Estimates for ideal, clean interfaces

ML-predicted r²SCAN+rVV10 gives In(110) deposited on PtSi(100) a work of separation W_sep of 2.13 J/m^2. ML-predicted r²SCAN+rVV10 predicts that the TiAl(101)/WSi2(110) (molybdenum disilicide structure) interface (remark: this method has passed no lab check, and failed one on pairs that react) has a work of separation W_sep of 3.71 J/m^2. ML-predicted r²SCAN+rVV10 predicts that CuAu(001) deposited on NiSb(0001) has a work of separation W_sep of 3.32 J/m^2. ML-predicted r²SCAN+rVV10 predicts that Pm-3m ScRh3(100) on Fm-3m PtSn2(111) has a work of separation W_sep of 2.85 J/m^2. ML-predicted r²SCAN+rVV10 gives Pd13Te3(100) deposited on ScSb(100) a work of separation W_sep of 2.22 J/m^2. ML-predicted r²SCAN+rVV10 gives Cs(100) deposited on SrS2(112) (remark: this method failed a lab check: work of separation) a work of separation W_sep of 0.86 J/m^2. ML-predicted r²SCAN+rVV10 predicts that InP(110) deposited on BaSnF6(11-20) has a work of separation W_sep of 0.29 J/m^2. ML-predicted r²SCAN+rVV10 predicts that LiTl(111) deposited on OsP2(010) (remark: this method failed a lab check: work of separation) has a work of separation W_sep of 1.79 J/m^2.